These calculated values have been blurred a little, so none is exact

We ran approximate HSE06 on a vacancy of O next to a vacancy of O in sapphire (Al2O3) and found that its charge-conserving binding energy for v_O(+2) + v_O(+2) → v_O–v_O(+4) is -0.61 eV.
We ran approximate HSE06 on Sn in place of one Si atom paired with interstitial H in quartz (SiO2) [P3221] and found that its binding energy (attraction positive) for Sn_Si(0) + H_i(-1) → Sn_Si–H_i(-1) is 1.83 eV.
We ran approximate r2SCAN on the Ga interstitial, q = +1 in MoS2 (bulk 2H) (remark: r2SCAN's barrier changed by -0.12 eV from the smaller supercell to the larger, so it may not be converged in the cell's size) and found that its migration energy (within the (0 0 1) plane) is 1.5 eV.
When the Y-on-Zr substitution adjacent to W at a site normally held by Hf in Hf0.5Zr0.5O2 in hafnia's polar orthorhombic form, with Hf and Zr in alternate (001) planes is calculated with approximate HSE06, the stabilization energy of the pair in W_Hf(+1) + Y_Zr(-1) → W_Hf–Y_Zr(0) is 0.46 eV.
When the Au interstitial [-1] in ZrO2 [P21/c] (monoclinic) is calculated with approximate HSE06 (remark: The r2SCAN search in 96 sites also met a path whose top is at only about 1.3 eV), the diffusion barrier (within the (1 0 0) plane) is 2.28 eV.
When N on As's site next to a vacancy of Ga in zinc-blende GaAs [F-43m] is calculated with approximate HSE06 (remark: v_Ga can rearrange into a lower defect), the binding energy (positive if they attract) (N_As(0) + v_Ga(-1) → N_As–v_Ga(-1)) is 0.39 eV.
We ran approximate HSE06 on N substituting for Si paired with Sn in place of one Si atom in diamond cubic Si [Fd-3m] and found that its binding energy (positive if they attract) (between neutral defects) is 0.39 eV.
We ran approximate HSE06 on a single Al atom replacing Hf immediately neighbouring Al on the Hf sublattice in HfO2 [Pca21] (remark: the host may rearrange around Al_Hf–Al_Hf(0)) and found that its E_B (neutral) is 1.22 eV.
When the Ta_W-V_S pair in 2H-WS2 [P63/mmc] is calculated with approximate HSE06, the binding energy (positive if they attract) (Ta_W(-1) + v_S(0) → Ta_W–v_S(-1)) is 0.03 eV.
We ran approximate HSE06 on Al on Si's site in HfSiO4 [I41/amd] and found that its ε(0/-1) referenced to the valence band edge is 0.57 eV.
When As on the Si sublattice and As on the Si sublattice side by side in 4H-SiC is calculated with approximate HSE06 (remark: a level of As_Si–As_Si(0) may be missing), the binding energy evaluated at the conduction band's bottom is -0.26 eV.
We ran approximate HSE06 on Ag substituting for Cd next to the Te vacancy in zinc-blende CdTe [F-43m] and found that its binding energy in the neutral charge state is 1.06 eV.